ML estimates for known or invented materials (not calculations).

At the ML-r2SCAN level, Y8Pt2Ga(31-1) (space group C2/m) shows a surface energy of 1.08 J/m².
According to ML-r2SCAN, the (001) surface of LiMg12 (space group I4/mmm) has a surface energy of 0.70 J/m².
At the ML-r2SCAN level, Al4SiC4(102) (space group I-42m) shows a surface energy of 2.12 J/m².
According to ML-r2SCAN, Hf6Ir7V16(311) (space group Fm-3m) has a surface energy of 2.71 J/m².
At the ML-PBEsol level, ZnSc2AlSi8(100) (space group Amm2) shows a surface energy of 1.18 J/m².
According to ML-r2SCAN, the (111) surface of Fe3Ni7 (space group C2/m) has a surface energy of 2.53 J/m².
At the ML-r2SCAN+rVV10 level, Ag3PuCl8(010) (space group C2/m) shows a surface energy of 0.26 J/m².
At the ML-r2SCAN level, Mg5Nb3N8(10-14) (space group R-3m) shows a surface energy of 1.15 J/m².
According to ML-r2SCAN, the (101) surface of MgHf2N3 (space group Pnma) has a surface energy of 1.63 J/m².
According to ML-PBEsol, FeB-type zirconium monogermanide(011) has a surface energy of 1.61 J/m².
According to ML-r2SCAN+rVV10, the (021) surface of Ca3Cd4In7Br24 (space group Cm) has a surface energy of 0.20 J/m².
According to ML-PBEsol, the (001) surface of KLiTiS3 (space group C2/c) has a surface energy of 0.29 J/m².
At the ML-r2SCAN level, K2SnCl2F4(111) (space group I4/mmm) shows a surface energy of 0.14 J/m².
At the ML-r2SCAN+rVV10 level, Mn5Se2(001) (space group I4/mmm) shows a surface energy of 0.21 J/m².
According to ML-r2SCAN, copper(11-20) (space group P6/mmm) has a surface energy of 1.74 J/m².
At the ML-r2SCAN+rVV10 level, C15H9N3O2(010) (space group P-1) shows a surface energy of 0.13 J/m².
At the ML-r2SCAN+rVV10 level, PbWO2(11-1) (space group C2/m) shows a surface energy of 0.71 J/m².
At the ML-r2SCAN level, ScIn2O3F3(010) (space group Pca21) shows a surface energy of 0.70 J/m².
At the ML-PBEsol level, Ba2BeTeO6(311) (space group Fm-3m) shows a surface energy of 0.89 J/m².
At the ML-r2SCAN level, the (11-2) surface of ScIn(AsSe4)2 (space group C2/m) shows a surface energy of 0.17 J/m².
At the ML-r2SCAN level, titanium dioxide(100) (space group Pbcn) shows a surface energy of 1.12 J/m².
At the ML-PBEsol level, Ta8MoGa2Sn(191) (space group Cccm) shows a surface energy of 2.31 J/m².
At the ML-r2SCAN level, Fe2RhGe2(31-3) (space group C2/m) shows a surface energy of 1.34 J/m².
At the ML-r2SCAN+rVV10 level, the (100) surface of P4O3Ti6 (space group P21/m) shows a surface energy of 1.03 J/m².
According to ML-r2SCAN+rVV10, the (011) surface of Cs2TeBr6 (space group P21/c) has a surface energy of 0.18 J/m².
At the ML-r2SCAN level, RaCN2(01-12) (space group R-3c) shows a surface energy of 0.34 J/m².
According to ML-r2SCAN+rVV10, Ca3Y2Sb4(33-1) (space group Cc) has a surface energy of 0.88 J/m².
According to ML-r2SCAN, the (331) surface of LiMgAg4 (space group F-43m) has a surface energy of 0.89 J/m².
According to ML-r2SCAN, the (001) surface of Ti8C4P3 (space group C2/m) has a surface energy of 1.78 J/m².
According to ML-r2SCAN+rVV10, the (111) surface of Ba6Sr6Cu3Ni6Rh2 (space group P4/mmm) has a surface energy of 0.56 J/m².
At the ML-r2SCAN+rVV10 level, Tm2Ag2Te(01-18) (space group R-3m) shows a surface energy of 0.93 J/m².
At the ML-r2SCAN level, Ti7SbTe21Pd15(10-13) (space group P63mc) shows a surface energy of 0.49 J/m².